Surrogate-model predictions

Crystal & Space group & Case & Method & Remark & Result \\
\hline
zinc-blende GaAs & F-43m & complex of Cu on the Ga site and F in place of one As atom & ML-predicted HSE06 & shallow levels aren't counted & transition level above valence band (0/-2) 1.32 eV \\
cubic Y2O3 & Ia-3 & W on the Y site beside Te replacing an O atom & estimated HSE06 & shallow levels aren't counted & transition level above valence band (-1/-2) 5.27 eV \\
β-Ga2O3 & - & complex of Mo on the Ga sublattice and one Li atom in place of a host Ga atom at nearest-neighbour separation & ML-HSE06 & shallow levels aren't counted & -1/-2 level relative to the VBM 4.08 eV \\
zircon, ZrSiO4 & - & complex of substitutional Li on the Zr sublattice and substitutional Na on the Zr sublattice & estimated HSE06 & shallow levels aren't counted & ε(+1/0) above the valence band maximum 0.4 eV \\
wurtzite GaN & - & nearest-neighbour pair of one Mo atom in place of a host Ga atom and Al at a site normally held by Ga & ML-HSE06 & shallow levels aren't counted & E(+1/0) − E_VBM 2.48 eV \\
wurtzite AlN & - & S_N substitution next to yttrium substituting for aluminum & surrogate HSE06 & shallow levels aren't counted & ε(+1/0) referenced to the valence band edge 5.04 eV \\
wurtzite ZnO & - & nearest-neighbor pair of a lithium atom at an interstitial site and a manganese atom occupying a zinc site & estimated HSE06 & shallow levels aren't counted & transition level for +2/+1 relative to the VBM 0.42 eV \\
α-Al2O3 & - & C_O-Sn_Al complex & ML-HSE06 & shallow levels aren't counted & +7/+5 level relative to the VBM 0.21 eV \\
monoclinic HfO2 & - & Mn atom occupying a Hf site beside C at an O site & surrogate HSE06 & shallow levels aren't counted & ε(-1/-3) − E_V 3.91 eV \\
beta-Si3N4 & - & Zr_Si substitution paired with a Mn atom at an interstitial site & estimated HSE06 & shallow levels aren't counted & (+2/+1) level measured from the valence band maximum 1.58 eV \\
wurtzite BeO & - & complex of the Be_i defect and the Hf-on-Be substitution at nearest-neighbour separation & estimated HSE06 & shallow levels aren't counted & transition level above valence band (-2/-3) 9.53 eV \\
In0.5Ga0.5As, with In and Ga in alternate (001) planes (the real alloy is mostly random) & - & W on the In site next to a C_i interstitial & surrogate HSE06 & shallow levels aren't counted & transition level above valence band (+2/+1) 0.08 eV \\
2H-WS2 & - & Mg_W substitution paired with a Na_i interstitial & ML-HSE06 & shallow levels aren't counted & location of ε(-1/-2) above the valence band edge 0.64 eV \\
4H-SiC & P63mc & Au on the C sublattice directly beside the As_Si substitutional defect & ML-estimated HSE06 & shallow levels aren't counted & transition level above valence band (-1/-2) 2.6 eV \\
SiGe, ordered as zinc blende (the real alloy is random) & - & P on Si's site next to S on Ge's site & ML-HSE06 & shallow levels aren't counted & +1/0 level, VBM-referenced 0.99 eV \\
silicon & - & interstitial Na next to interstitial Si & ML-estimated HSE06 & shallow levels aren't counted & +3/+1 charge-state transition energy above the VBM 0.16 eV \\
zircon-type HfSiO4 & - & nearest-neighbor pair of interstitial nitrogen and tin substituting for hafnium & estimated HSE06 & shallow levels aren't counted & E(0/-1) − E_VBM 3.13 eV \\
HfZrO4 & Pc & Be on Hf's site next to Li on Zr's site, an ordered alloy & ML-predicted HSE06 & shallow levels aren't counted & ε(-2/-3) referenced to the valence band edge 1.82 eV \\
α-quartz SiO2 & P3221 & sodium interstitial beside substitutional copper on the silicon sublattice & ML-HSE06 & shallow levels aren't counted & 0/-1 level, VBM-referenced 2.34 eV \\
rutile SnO2 & P42/mnm & interstitial H next to interstitial vanadium (V, which isn't a vacancy) & ML-HSE06 & shallow levels aren't counted & charge-state transition level (+1/0) referenced to the VBM 2.67 eV \\
anatase TiO2 & - & empty Ti lattice site in the first coordination shell of C at a site normally held by Ti & ML-HSE06 & shallow levels aren't counted & ε(+1/0) − E_V 0.87 eV \\